Estimates, from a fitted model

Property summary for Ti6Al2Be3Se18: ML-estimated linear expansion coefficient, 12.1 10⁻⁶/K.